Q: What does ML-r2SCAN and r2SCAN+rVV10 give for Sb4SiTe7 (P-3m1, no. 164)?
A: The electronic part of the relative permittivity (εel) is 31.7.

Q: What does ML-r²SCAN give for Cs2PtI4Cl2 (C2/m, no. 12)?
A: The ε∞ (r2SCAN) is 4.71.